Estimated by a model fitted to DFT

Task: estimate the surrogate HSE06 result for a pair made of beryllium incorporated on the hafnium sublattice and tantalum incorporated on the hafnium sublattice (BeHf–TaHf) in monoclinic hafnium oxide (P2₁/c).
Answer: binding energy (positive if they attract) (between neutral defects) 3.62 eV

Q: What does ML-estimated HSE06 give for a pair made of arsenic incorporated on the oxygen sublattice and magnesium incorporated on the zirconium sublattice (AsO–MgZr) in m-zirconia?
A: The binding energy (positive if they attract) (between neutral defects) is 3.9 eV.